Machine-learning estimates, not calculations

With ML-HSE06, we obtain for a complex of substitutional La on the Ga sublattice and a N atom occupying an O site in β-Ga2O3 a binding energy (positive if they attract) (La_Ga(0) + N_O(0) → La_Ga–N_O(0)) of -0.35 eV. Calculations on the 1NN complex of an extra N atom between lattice sites with one Ba atom in place of a host Hf atom in monoclinic HfO2 with ML-HSE06 yield a binding energy for Ba_Hf(-2) + N_i(-3) → Ba_Hf–N_i(-5) of -0.73 eV. Calculations on B on the Ti sublattice and substitutional Al on the Ti site side by side in anatase TiO2 with ML-estimated HSE06 yield a binding energy (positive if they attract) (Fermi level at the conduction band's bottom) of 0.14 eV. With surrogate HSE06, we obtain for a nearest-neighbor pair of a Na_i interstitial and a vacant silicon site in 3C-SiC (remark: shallow levels aren't counted) a transition level below conduction band (0/-1) of 0.42 eV. With estimated HSE06, we obtain for F at a N site paired with Nb substituting for Ga in wurtzite GaN (space group P63mc) (remark: shallow levels aren't counted) a (+3/+2) level measured from the valence band maximum of 1.29 eV. With estimated HSE06, we obtain for K at an interstitial site paired with Al on the Zn sublattice at nearest-neighbour distance in crystalline InGaZnO4, with Ga and Zn ordered in rows a binding energy of the +2 complex of -0.37 eV. Calculations on Ca_i [+2] in ZrO2 (space group P42/nmc) (tetragonal) with estimated r2SCAN yield an energy barrier for diffusion (excluding formation) of 1.68 eV. Calculations on Pd in interstitial configuration [+3] in Al2O3 (corundum) with ML-predicted HSE06 yield a migration barrier of 3.24 eV. Calculations on O on Hf's site next to P on Zr's site in Hf0.5Zr0.5O2 in hafnia's polar orthorhombic form, with Hf and Zr in alternate (001) planes with ML-predicted HSE06 (remark: shallow levels aren't counted) yield a +3/+2 level, VBM-referenced of 1.16 eV. Calculations on Hf on the Ga site next to a Sn atom occupying a Ga site in ZB GaAs with ML-HSE06 (remark: shallow levels aren't counted) yield a (+2/0) level measured from the valence band maximum of 1.34 eV. With ML-predicted HSE06, we obtain for C on Ge's site next to Pd on Ge's site in germanium (remark: shallow levels aren't counted) a 0/-1 level relative to the VBM of 0.47 eV. With estimated HSE06, we obtain for F at an interstitial site paired with vanadium at an interstitial site in diamond cubic elemental silicon (space group Fd-3m) (remark: shallow levels aren't counted) a (+/2+) double donor level above the valence band of 0.05 eV.